Crystal, Symmetry, Method, G-modulus [GPa]
CsK2ScCl6, R3, ML-r2SCAN+rVV10, 6.0